Rough figures, taken from calculations and perturbed at random.

Within the approximate r²SCAN approximation, the partition energy (inside In0.5Al0.5As less inside In0.5Ga0.5As) for B replacing Al, Ga or In at the interface of In0.5Al0.5As grown on (001) In0.5Ga0.5As (impurity sheet density 1.44×10¹⁴ cm⁻²) takes the value 0.0 eV.
The approximate r²SCAN+rVV10 with HSE06 band edges functional places the hole barrier for the Ag(111) [Fm-3m]/CrI3(0001) [R-3] contact (remark: this method failed a lab check: a barrier's change between two metals on one substrate) at about 0.59 eV.
For the lowest energy found relative to the nearest pair (charge -4, 4.24 Å apart) for the C_O–Sr_Hf pair in monoclinic HfO2 (P2_1/c), the approximate r²SCAN value is about -0.91 eV.
Based on approximate HSE06 + spin-orbit coupling, the shift of the electron barrier for an amorphous Ti0.50Si0.50 contact on Si (wide sample 6) with P in place of the Si atom at site 24 in the film (adjacent to 7 Ti and 2 Si) is estimated at -0.19 eV.
In approximate HSE06, the conduction band offset (Ge less Si) associated with the Ge-on-Si(111) heterointerface is about 0.38 eV.
In approximate HSE06, the binding energy (positive if they attract) (between neutral defects) associated with the V_In–H_i pair in ZnGaInO4 (P2/m, ordered alloy structure) (remark: the host may rearrange around v_In–H_i(0); the host may rearrange around v_In(0)) is 3.01 eV.
The approximate HSE06 prediction for the transition level below conduction band (-2/-3) of the Li_Al–Zn_Al pair in w-AlN is about 2.8 eV.
Going by approximate HSE06, the transition level above valence band (+1/0) for the B_Si–B_Si pair in Si2N2O (Cmc2_1) (remark: the host may rearrange around B_Si–B_Si(+1); the host may rearrange around B_Si–B_Si(0)) should be 1.00 eV.
Checked the approximate HSE06 binding energy (positive if they attract) (between neutral defects) for interstitial H next to interstitial N in monoclinic HfO2 (P21/c) (remark: H_i–N_i can rearrange into a lower defect; N_i can rearrange into a lower defect) and got about 3.89 eV.
The approximate HSE06 number for the segregation energy (from the interior of Si) of the GaP/Si(001) heterojunction with N replacing an interfacial Si atom (impurity sheet density 1.69×10¹⁴ cm⁻²) (remark: another sort of site lies lower) is about -0.4 eV.
Entry for 1L-MoSe2 supported on Td-MoTe2: approximate r²SCAN+rVV10 unrelaxed work of separation = about 0.48 J/m².
[approximate r²SCAN] The free energy of segregation to grain boundaries for Y in the Pd matrix (T = 750 K) is -0.70 eV.
We consider a TiAl2/AlGaAs2(110) Schottky junction (remark: this method failed its lab check), for which the approximate r²SCAN with HSE06 band edges electron barrier is 1.1 eV.
This section concerns monolayer PtS2 on Mo(100) (remark: the sheet didn't stay whole), whose unrelaxed work of separation in approximate r²SCAN+rVV10 is 3.99 J/m².
Method: approximate HSE06 + spin-orbit coupling; property: segregation energy from the bulk; structure: B for Ge in plane 3 (site 3, with 2 Ge and 2 Si as neighbours) at a contact of amorphous Ti0.50(Si,Ge)0.50 on Si0.5Ge0.5, sample 1; value: -0.34 eV.
Density functional theory with approximate r²SCAN puts the segregation energy (from the interior of GaN) for the Zn-for-Al or Zn-for-Ga substitution at the heterointerface of Al0.25Ga0.75N on (0001)-oriented GaN (impurity sheet density 2.85×10¹⁴ cm⁻²) at -0.02 eV.
Approximate r²SCAN metastable transition level above valence band (-1/-2) for Ga on Al's site next to Y on Al's site in alpha-Al2O3 (R-3c): 6.3 eV.
Modelling the F_O–V_O pair in C-type Sc2O3 with approximate PBE0, one finds that the transition level above valence band (+1/0) is 5.45 eV.
